Estimated by a model fitted to DFT

1. TiB2(10-12)/ZrCl2(0001) junction: ML-estimated r2SCAN+rVV10 (remark: this method failed a lab check: work of separation) work of separation 0.5 J m-2
2. Mo2GaC(0001)/Be(0001) junction: ML-estimated r2SCAN+rVV10 work of separation 4.9 J m-2
3. Zr5Te6(10-11)/Ta2Te3(20-1) junction: ML-estimated r2SCAN+rVV10 work of separation 0.4 J m-2
4. Ti3B4(001)/Ag(111) junction: ML-estimated r2SCAN+rVV10 work of separation 2.4 J m-2
5. I4/mmm In(110) on P-4m2 InGaAs2(100) [zincblende (110)]: ML-estimated r2SCAN+rVV10 (remark: this method failed a lab check: work of separation) work of separation 0.9 J m-2
6. LaZn5(10-10)/Y4C5(010) junction: ML-estimated r2SCAN+rVV10 work of separation 2.2 J m-2
7. CoPt(001)/V2AlC(10-10) junction: ML-estimated r2SCAN+rVV10 work of separation 3.2 J m-2
8. I41md TaP(001) on I4/mmm TiAl3(112): ML-estimated r2SCAN+rVV10 work of separation 4.5 J m-2
9. BaI2(001)/GeF2(101) junction: ML-estimated r2SCAN+rVV10 work of separation 0.4 J m-2
10. Tm(0001)/BaAgP(0001) junction: ML-estimated r2SCAN+rVV10 (remark: this method failed a lab check: work of separation) work of separation 1.3 J m-2
11. V(110)/CaZnF4(101) junction: ML-estimated r2SCAN+rVV10 (remark: this method failed a lab check: work of separation) work of separation 2.1 J m-2
12. Fm-3m CoSi2(110) on Cmcm AgCuS(010): ML-estimated r2SCAN+rVV10 (remark: this method failed a lab check: work of separation) work of separation 1.9 J m-2
13. TiC(100)/La2Sn2O7(100) junction: ML-estimated r2SCAN+rVV10 (remark: this method failed a lab check: work of separation) work of separation 0.8 J m-2
14. Pm-3n Nb3Sn(111) on Fd-3m Bi2Ir2O7(111): ML-estimated r2SCAN+rVV10 work of separation 3.6 J m-2
15. Ru(0001)/In6WO12(0001) junction: ML-estimated r2SCAN+rVV10 (remark: this method failed a lab check: work of separation) work of separation 1.6 J m-2
16. Mo(100)/Zr(0001) junction: ML-estimated r2SCAN+rVV10 work of separation 4.8 J m-2